# A fitted model's guesses for possibly hypothetical materials (not calculations)

According to ML-r²SCAN+rVV10 with HSE06 band edges, I4/mmm Bi2O2Se(101) on Pmc21 AlInN2(100) [wurtzite (11-20)] has a barrier height for electrons going from AlInN2 to Bi2O2Se of -1.29 eV.
According to ML-r²SCAN+rVV10 with HSE06 band edges, tetragonal InGaP2(100) [zincblende (110)] with a tetragonal BaHfN2(001) overlayer has a barrier height for electrons going from InGaP2 to BaHfN2 of 1.17 eV.
According to ML-r²SCAN+rVV10 with HSE06 band edges, hexagonal PrBr3(11-20) with a hexagonal CdSe(10-10) overlayer (remark: 4f levels left out) has a barrier height for electrons going from PrBr3 to CdSe of -1.31 eV.
According to ML-r²SCAN+rVV10 with HSE06 band edges, hexagonal CuAlO2(10-10) with a cubic BP(100) overlayer has a barrier height for electrons going from CuAlO2 to BP of -0.21 eV.
According to ML-r²SCAN+rVV10 with HSE06 band edges, tetragonal BaWO4(001) with an orthorhombic BaB2Se6(001) overlayer has a barrier height for electrons going from BaWO4 to BaB2Se6 of -1.40 eV.
According to ML-r²SCAN+rVV10 with HSE06 band edges, anti-Ruddlesden-Popper Ca4P2O(001) with an olivine-type BeAl2O4(010) overlayer has a barrier height for electrons going from Ca4P2O to BeAl2O4 of 2.16 eV.
At the ML-r²SCAN+rVV10 with HSE06 band edges level, α-Ge3N4(10-10) with a tetragonal K2PdCl4(201) overlayer shows a barrier height for electrons going from Ge3N4 to K2PdCl4 of -1.90 eV.
At the ML-r²SCAN+rVV10 with HSE06 band edges level, R-3c GaF3(01-12) on P21/c La2Si2O7(001), fit 2 shows a barrier height for electrons going from La2Si2O7 to GaF3 of -2.19 eV.
According to ML-r²SCAN+rVV10 with HSE06 band edges, SiC(110) [F-43m] with a monoclinic InNbO4(010) overlayer has a barrier height for electrons going from SiC to InNbO4 of 0.22 eV.
According to ML-r²SCAN+rVV10 with HSE06 band edges, cubic GaAs(111)A with a tetragonal BaCu2O2(112) overlayer, fit 2 has a barrier height for electrons going from GaAs to BaCu2O2 of 0.08 eV.
At the ML-r²SCAN+rVV10 with HSE06 band edges level, monoclinic SrBi2O4(100) with a tetragonal Sr2ZnN2(001) overlayer shows a barrier height for electrons going from SrBi2O4 to Sr2ZnN2 of 0.54 eV.
At the ML-r²SCAN+rVV10 with HSE06 band edges level, cuprite Cu2O(111) with a tetragonal SrAu2O4(100) overlayer shows a barrier height for electrons going from Cu2O to SrAu2O4 of 0.18 eV.